Compound  Symmetry  Method  Result
Sc5Si3/F-terminated diamond(110) Schottky contact  -  ML-r2SCAN  interfacial energy σ -4.4 J/m2
Ca2La10Zn2InB  No. 21  ML-r2SCAN  plasma energy 1.7 eV